Estimates for ideal, clean interfaces

bcc Nb(110)/tetragonal Ta5Si3(110) interface by surrogate r²SCAN+rVV10 → work per unit area to separate the interface into two free surfaces 4.41 J/m^2
hexagonal V2AlC(10-10)/tetragonal HgI2(001) interface by surrogate r²SCAN+rVV10 (remark: this method failed a lab check: work of separation) → work per unit area to separate the interface into two free surfaces 0.94 J/m^2
wurtzite-derived Zn2PN3(100)/hexagonal GaN(10-10) interface by surrogate r²SCAN+rVV10 → work per unit area to separate the interface into two free surfaces 1.52 J/m^2
tetragonal SnO2(110)/cubic Mg2Ge(110) interface by surrogate r²SCAN+rVV10 → work per unit area to separate the interface into two free surfaces 1.68 J/m^2
tetragonal WSi2(101)/antifluorite Rh2P(100) interface by surrogate r²SCAN+rVV10 → work per unit area to separate the interface into two free surfaces 4.97 J/m^2
rhombohedral LiPb(10-11)/tetragonal ZnGeAs2(110) interface by surrogate r²SCAN+rVV10 (remark: this method failed a lab check: work of separation) → work per unit area to separate the interface into two free surfaces 1.2 J/m^2
tetragonal Hf3Ge2(111)/cubic LuMg(100) interface by surrogate r²SCAN+rVV10 → work per unit area to separate the interface into two free surfaces 2.95 J/m^2
cubic YPd3(110)/orthorhombic SrSnO3(001) interface by surrogate r²SCAN+rVV10 (remark: this method failed a lab check: work of separation) → work per unit area to separate the interface into two free surfaces 2.4 J/m^2
Zr(0001)/orthorhombic perovskite-type NaTaO3(010) stack by surrogate r²SCAN+rVV10 (remark: this method failed a lab check: a work of adhesion's change between two substrates) → reversible work per unit area to separate the interface into two free surfaces 1.39 J/m^2
C15 PrMg2(111)/tetragonal Ni3P(110) interface by surrogate r²SCAN+rVV10 → work per unit area to separate the interface into two free surfaces 2.66 J/m^2
hexagonal PdTe(10-10)/B20 PdGa(110) interface by surrogate r²SCAN+rVV10 → work per unit area to separate the interface into two free surfaces 1.68 J/m^2
P4/mmm FePt(001) on Pnma SnSe(100) by surrogate r²SCAN+rVV10 (remark: this method failed a lab check: work of separation) → work per unit area to separate the interface into two free surfaces 2 J/m^2